# Estimates from a network trained on simulations for materials that may not exist (not first-principles results)

Q: What does ML-r2SCAN+rVV10 give for triclinic C$_{13}$H$_{20}$BrTiO$_{2}$ [P$\bar{1}$, triclinic]?
A: The hole mass is 23 m_e.

Task: estimate the ML-HSE result for monoclinic Mg$_{2}$O$_{4}$Zr (100) [C2/c, monoclinic] (from the bulk band edges).
Answer: ionization potential 7.0 eV

Q: What does ML-r2SCAN+rVV10 give for the V$_\text{Y}^{×}$ defect in orthorhombic BaTe$_{4}$Y$_{2}$ [Pnma, orthorhombic] (Y-rich limit)?
A: The defect formation energy is 6.9 eV.

Q: What does ML-r2SCAN+rVV10 with HSE06 band edges give for Ni(111) on LaOBr(001) (matlockite structure)?
A: The electron barrier is 1.4 eV.

Task: estimate the ML-r²SCAN result for CaMg2Cu [Cmcm].
Answer: estimated band gap 0.0 eV

Task: estimate the ML-r2SCAN+U result for rhombohedral Ge$_{3}$MgO$_{8}$ [R$\bar{3}$, rhombohedral].
Answer: bulk modulus 220 GPa

Q: What does ML-r2SCAN+rVV10 with HSE06 band edges give for YB$_{6}$ (110) [Pm$\bar{3}$m] on an AgBr (111) [Fm$\bar{3}$m] substrate (remark: this method failed a lab check)?
A: The electron barrier is 0.4 eV.

Task: estimate the ML-r2SCAN+rVV10 result for the V (110)/B-terminated ScB$_{2}$ (11$\bar{2}$1) (aluminium diboride type) interface (remark: this method failed a lab check).
Answer: work of separation 5.6 J/m²

Task: estimate the ML-r²SCAN result for orthorhombic BaFr$_{2}$Te$_{2}$ (110) [Pnma, orthorhombic].
Answer: surface energy 0.2 J/m²

Task: estimate the ML-r2SCAN with HSE06 band edges result for Ni$_{4}$B$_{3}$/SiGe (001) (remark: this method failed a lab check).
Answer: electron barrier 0.7 eV

Task: estimate the ML-r²SCAN result for monoclinic As$_{7}$O$_{30}$Ta$_{5}$ [P2, monoclinic].
Answer: electronic permittivity by r2SCAN 3.4

Task: estimate the ML-r2SCAN with HSE06's shift result for amorphous La90Sr10 oxide (remark: a learned potential made the glass; this method failed a lab check).
Answer: estimated Tauc gap 4.8 eV

Task: estimate the ML-r2SCAN+rVV10 with HSE06 band edges result for Nb$_{2}$C (201) [Pnma] on a BN (0001) [P6$_{3}$/mmc] substrate (remark: this method failed a lab check).
Answer: electron barrier 1.8 eV

Q: What does ML-PBEsol with spin–orbit coupling give for cubic Ga$_{5}$Sn$_{4}$Zr [Fm$\bar{3}$m, cubic]?
A: The resistivity at 300 K is 28 μΩ cm.

Task: estimate the ML-r2SCAN+rVV10 result for orthorhombic Bi$_{3}$Cl$_{2}$KO$_{4}$ [Amm2, orthorhombic].
Answer: mean electron mass 0.5 electron masses

Q: What does ML-r2SCAN with HSE06 band edges give for ZrGa/ZnS (110) (remark: this method failed a lab check)?
A: The electron barrier is 1.1 eV.